formula  symmetry  method  result
Fm-3m ErAs(100) on Pnma PtSi(011)  -  ML-r2SCAN+rVV10  ΔΦ (ErAs relative to PtSi) -0.94 eV
SeTaY2  I4_1/amd  ML-DFT (r2SCAN)  absorption cross section per unit volume of a small sphere in water from 400 to 700 nm 17.4 μm²/μm³